Estimated by a model fitted to DFT

PbFCl-type LaSF(001) on top of cubic RbI(100) was studied in ML-r2SCAN+rVV10, where its work of separation (WoS) equals 0.2 J/m2.
Within ML-r2SCAN+rVV10, bcc K(111) on top of hexagonal Dy(0001) is found to have a work of separation (WoS) of 0.6 J/m2.
Within ML-r2SCAN+rVV10, hexagonal Tc(0001) on top of rhombohedral CdCl₂(0001) (remark: this method failed a lab check: work of separation) is found to have a work of separation (WoS) of 0.6 J/m2.
the Ti-ended CaTiO₃(010) (orthorhombic perovskite type)/Ni(001) interface was studied in ML-r2SCAN+rVV10 (remark: this method failed a lab check: a work of adhesion's change between two substrates), where its interfacial cleavage energy equals 1.8 J/m2.